Predictions of a model fitted to DFT for possibly hypothetical materials (not first-principles results):

## Zr2AlGa5Ni6 [Pnnm]
ML-r2SCAN meta-GGA results
plasma frequency along the direction where it is highest: 4.72 eV

## Sr-Ir-Au compound Sr$_2$Ir$_2$Au [C2/c]
ML-r2SCAN meta-GGA results
plasma frequency along the direction where it is highest: 3.35 eV

## Sr-Ni-Pd-Al compound SrNiPdAl$_5$ [Imm2]
ML-r2SCAN meta-GGA results
plasma frequency along the direction where it is highest: 5.54 eV

## Sc-Co-In compound Sc$_2$Co$_2$In [P4/mbm]
ML-r2SCAN meta-GGA results
plasma frequency along the direction where it is highest: 3.23 eV

## YCaRu [C2/m]
ML-r2SCAN+rVV10 results
plasma frequency along the direction where it is highest: 3.49 eV

## Ac2Bi9Pt2Pb5 [R-3m]
ML-r2SCAN+rVV10 results
plasma frequency along the direction where it is highest: 3.02 eV

## Ag-Ir-V compound Ag$_3$IrV$_2$ [P2/m]
ML-r2SCAN meta-GGA results
plasma frequency along the direction where it is highest: 4.07 eV

## Al-Ru-Ga compound AlRu$_6$Ga$_5$ [P3]
ML-r2SCAN meta-GGA results
plasma frequency along the direction where it is highest: 5.54 eV

## Ba-Cu-Ga compound BaCu$_2$Ga$_3$ [Cmcm]
ML-r2SCAN meta-GGA results
plasma frequency along the direction where it is highest: 3.24 eV

## Ba-Pd-Ni compound Ba$_8$PdNi$_4$ [Cm]
ML-r2SCAN meta-GGA results
plasma frequency along the direction where it is highest: 1.64 eV

## Mg-Pt-Al compound MgPt$_5$Al [P4$_2$/n]
ML-r2SCAN meta-GGA results
plasma frequency along the direction where it is highest: 5.11 eV

## SrNi9AgSn3Mo2Pd [I4/m]
ML-r2SCAN meta-GGA results
plasma frequency along the direction where it is highest: 2.91 eV

## Gd-Co-W compound Gd$_2$Co$_2$W$_{15}$ [R$\bar{3}$m]
ML-r2SCAN meta-GGA results
plasma frequency along the direction where it is highest: 3.25 eV

## KNa2Au2 [P42/mnm]
ML-r2SCAN meta-GGA results
plasma frequency along the direction where it is highest: 3.71 eV

## Fe$_3$PdSb$_8$ (iron palladium antimonide) [P2/m]
ML-r2SCAN meta-GGA results
plasma frequency along the direction where it is highest: 3.68 eV

## Hf$_2$Co$_4$Zn$_2$C (hafnium cobalt zinc carbide) [I4/mmm]
ML-r2SCAN meta-GGA results
plasma frequency along the direction where it is highest: 2.00 eV